Predictions of a model fitted to DFT for known or invented materials (not first-principles results).

ML-DFT-r2SCAN run on amorphous La41Sr33Si26 oxide (remark: a learned potential made the glass) finished: formation energy per atom = -3.4 eV atom⁻¹
ML-DFT-r2SCAN run on amorphous Si27.7Y4.2Mg3.2O64.9 (remark: a learned potential made the glass) finished: formation energy per atom = -3.0 eV atom⁻¹
ML-r2SCAN+D3 run on amorphous Sb18Se56Te26 (remark: a learned potential made the glass) finished: formation energy per atom = 0.0 eV atom⁻¹
ML-DFT-r2SCAN run on amorphous Si53Al37Sc10 oxide (remark: a learned potential made the glass) finished: formation energy per atom = -3.0 eV atom⁻¹
ML-r2SCAN+D3 run on amorphous antimony-selenium-sulfur (5 at.% Sb, 25 at.% Se and 70 at.% S) (remark: a learned potential made the glass) finished: formation energy per atom = 0.1 eV atom⁻¹
ML-r2SCAN+D3 run on amorphous germanium-arsenic-selenium (11 at.% Ge, 24 at.% As and 65 at.% Se) (remark: a learned potential made the glass) finished: formation energy per atom = -0.1 eV atom⁻¹
ML-DFT-r2SCAN run on amorphous Sc18.7Y14.8Si3.5Ti1.9O61.1 (remark: a learned potential made the glass) finished: formation energy per atom = -3.5 eV atom⁻¹
ML-DFT-r2SCAN run on amorphous Si31.1Y4.2O56.9N7.8 (remark: a learned potential made the glass) finished: formation energy per atom = -2.7 eV atom⁻¹
ML-r2SCAN+D3 run on amorphous As22Sb12Ge42Te24 (remark: a learned potential made the glass) finished: formation energy per atom = 0.1 eV atom⁻¹
ML-DFT-r2SCAN run on amorphous Y48Se43Ti9 oxynitride with 23% N (remark: a learned potential made the glass) finished: formation energy per atom = -2.4 eV atom⁻¹
ML-DFT-r2SCAN run on amorphous Si58Y29Al13 oxynitride with 10% N (remark: a learned potential made the glass) finished: formation energy per atom = -3.0 eV atom⁻¹
ML-DFT-r2SCAN run on amorphous La24.3Si14.2Sc2O42.8N16.7 (remark: a learned potential made the glass) finished: formation energy per atom = -2.9 eV atom⁻¹